Crystal  Space group  System  Theory  Remark  Result
amorphous ZnO0.61N0.26 in contact with 4H-SiC  -  -  ML-r²SCAN with hybrid band edges  a learned potential made the glass; this method failed a lab check  E_c(insulator) - E_c(semiconductor) -1.80 eV
Cs2K3CrH8  P2_1/m, monoclinic  -  ML-r²SCAN  -  m_e* 1.12 m₀
Gd2WO6  R-3, rhombohedral  (10-11) face, from the bulk band edges  ML-r²SCAN  -  E_vac − E_VBM 7.00 eV
orthorhombic SrGd2O4 (001)/tetragonal SnO2 (100)  -  -  ML-r²SCAN+rVV10 with HSE06 band edges  4f levels left out  E_v(film) - E_v(substrate) 1.36 eV